Calculated results with some random noise added

Calculations on the first-neighbour pair formed by Ge substituting for Zr and a single Ga atom replacing Zr in monoclinic ZrO2 with approximate HSE06 yield a binding energy (positive if they attract) (between neutral defects) of 0.43 eV. With approximate HSE06, we obtain for Mg at an In site next to a Mo_In substitution in cubic In2O3 a pair binding energy for a Fermi level at the conduction band's bottom of 0.72 eV. Calculations on a nearest-neighbor pair of a missing O atom and Sc in place of one Hf atom in HfZrO4 (space group Pc) (an ordered alloy) with approximate HSE06 yield a binding energy with pair and constituents neutral of 3.11 eV. Calculations on Cd at a site normally held by Ga in the first coordination shell of As substituting for N in wurtzite GaN with approximate HSE06 (remark: As_N–Cd_Ga(+3) can rearrange into a lower defect; As_N–Cd_Ga can rearrange into a lower defect) yield a defect-pair binding energy for As_N(+1) + Cd_Ga(+1) + h⁺ → As_N–Cd_Ga(+3) of 1.64 eV. With approximate HSE06, we obtain for the 1NN complex of the Mg_Hf substitutional defect with C on the O sublattice in HfO2 (space group Pca21) an association energy for C_O(+3) + Mg_Hf(-2) → C_O–Mg_Hf(+1) of 2.11 eV. With approximate HSE06, we obtain for the first-neighbour pair formed by Mg at a site normally held by Al and one Ga atom in place of a host Al atom in theta-Al2O3 a binding energy of the complex formed via Ga_Al(0) + Mg_Al(-1) → Ga_Al–Mg_Al(-1) of -0.14 eV. With approximate HSE06, we obtain for a Hf_Y substitution next to a nitrogen atom occupying an oxygen site in cubic Y2O3 a binding energy (positive if they attract) (between neutral defects) of 3.04 eV. Calculations on boron at a silicon site next to the nitrogen vacancy in β-Si3N4 with approximate HSE06 (remark: B_Si–v_N(-4) can rearrange into a lower defect; the host may rearrange around B_Si–v_N(-4); B_Si–v_N(-4) may not be converged) yield an energy lowering upon pairing, B_Si(-1) + v_N(-3) → B_Si–v_N(-4) of -1.94 eV. Calculations on interstitial F beside a S atom occupying a Si site in silicon with approximate HSE06 yield a binding energy of the neutral pair of 1.94 eV. Calculations on the 1NN complex of substitutional Al on the Zn site with a vacancy left by a missing Se atom in cubic ZnSe with approximate HSE06 (remark: the host may rearrange around Al_Zn–v_Se(0)) yield a binding energy (positive if they attract) (between neutral defects) of 0.92 eV. With approximate HSE06, we obtain for the Ti_Al-H_i pair in wurtzite AlN a stabilization energy of the pair in Ti_Al(-1) + H_i(-1) → Ti_Al–H_i(-2) of -0.18 eV. With approximate HSE06, we obtain for the Br-on-Te substitution next to an empty Cd lattice site in zinc-blende CdTe (space group F-43m) a complex binding energy with E_F at the valence band's top of 0.1 eV. Calculations on the As_Si-H_i pair in 4H-SiC (space group P63mc) with approximate HSE06 yield a binding energy (positive if they attract) (As_Si(+1) + H_i(-1) → As_Si–H_i(0)) of 0.82 eV. With approximate HSE06, we obtain for Si on In's site next to a vacancy of In in CuAu-I ordered InGaAs2 (an ordered alloy) (remark: v_In can rearrange into a lower defect) a complex binding energy for total charge -1 of 0.11 eV. Calculations on substitutional Al on the C sublattice paired with S in place of one C atom in C (space group Fd-3m) with approximate HSE06 yield a fixed-charge binding energy for Al_C(-1) + S_C(0) → Al_C–S_C(-1) of 0.53 eV. Calculations on a single N atom replacing B next to N at a site normally held by B in hexagonal BN with approximate HSE06 yield a fixed-charge binding energy (q = +1) of -0.01 eV.